Surrogate-model predictions

When the P(010)/Ba2PbO4(001) interface is calculated with ML-predicted r2SCAN+rVV10, the W_sep is 0.6 J/m^2.
We ran ML-predicted r2SCAN+rVV10 on R-3m AgScO2(0001) on R-3m KLaS2(0001) and found that its W_sep is 1.67 J/m^2.
We ran ML-predicted r2SCAN+rVV10 on the hexagonal MoTe2(0001)/NaRhO2(0001) interface and found that its W_sep is 0.57 J/m^2.
We ran ML-predicted r2SCAN+rVV10 on the Ti2O(01-11)/LaPt2(111) interface and found that its W_sep is 2.65 J/m^2.